Estimates, from a fitted model

# ML-estimated volume per atom V₀ [Å³/atom]; ML-estimated hardness [GPa]; ML-estimated isotropic shear modulus [GPa]; ML-estimated temperature of fusion [kelvins]
H₄Li₆OF₂ = 8.60 2.68 35.9 865
Sr₂Al₄Zn₃Au intermetallic = 20.8 4.23 35.2 1191
As3Br3Cl2O10 = 19.20 1.50 8.8 408
NbTeI = 28.9 2.31 19.9 1393
potassium copper bromide (KCuBr₃) (Pnma) = 28.3 0.71 6.9 665
BaVSn0.01Pb0.99P2O9 = 13.72 4.89 39.1 1449
Ba₂ZnAg₂ intermetallic = 30.6 1.61 12.3 808
sodium aluminum copper fluoride (Na₂AlCuF₇) = 12.02 3.81 28.6 1055
Ho4GaBiO9 = 14.08 7.8 57 1927
ZrSn₃ intermetallic = 23.1 1.91 38.8 1323
BiHg₃IO₄ = 19.44 1.62 16.8 919
GdNaCO₃F₂ = 11.92 3.24 35.6 1158
rubidium zirconium silver selenide (RbZrAgSe₃) = 26.6 1.40 17.5 1232
La6B2C3Br3 = 22.3 4.64 35.2 1613
Si₆H₇BrPbN₂O₃ = 15.28 2.73 13.7 715
Rb₁.₉₄N₀.₀₆H₀.₄₈TeCl₆ = 28.8 0.76 6.9 722
FeBa₂Ge₂BrO₇ = 17.35 4.50 28.9 1550
NbMgLaSrO₆ = 12.70 9.0 79 2209
Cs3V11H9N3 (P21/c) = 13.14 4.87 33.2 1256
H8WCl3O3F3 = 12.57 1.28 8.1 383
KSn9Rh2 = 24.7 2.84 28.9 917
C4SeO4 = 14.37 2.20 6.7 443
lanthanum hafnium zirconium oxide (La₂Hf₀.₁Zr₁.₉O₇) = 14.22 10.7 85 2534
strontium dysprosium iron oxide (SrDyFe₂O₅) = 12.44 7.5 70 1808
Eu₆Mg₂₃ intermetallic = 28.8 1.24 16.6 902
DyGeO = 17.71 6.5 51 1796
Sc₆B₅O₁₅F₃ = 10.68 8.6 69 1861
Sb₂RhPb = 23.9 3.22 35.6 1053
rubidium phosphide (Rb₃P₁₁) = 28.4 2.21 8.0 760
K10SnO5Cl4 = 24.8 0.96 11.8 989
MgLaAsO (R-3m) = 20.2 5.9 47.0 1989
platinum selenide (PtSe) = 20.7 2.65 27.2 1503